Estimates, from a fitted model

Columns: ML-estimated static dielectric constant ε(0); ML-estimated heat conductivity [W/(m K)]; ML-estimated compression modulus [GPa]
TaInF8 (tantalum indium fluoride): 7.2 1.8 32
Ba0.801Eu0.2TiO2.87 (barium europium titanium oxide): 270 2.6 140
Te2SiO4 (Pnma): 10 2.6 43
Zn2In2O5: 10 12 160
LaCr2F9 (lanthanum chromium fluoride): 7.6 1.6 58
La2NiSnO6 (lanthanum nickel tin oxide): 20 3.0 160
Ba5Ta3.74Nb0.26O15 (barium tantalum niobium oxide): 30 1.6 120
Zn0.15Cd0.85O: 18 4.1 150